Li2La3Al9 [Immm], (001) surface
functional: ML-r2SCAN
work function: 3.00 eV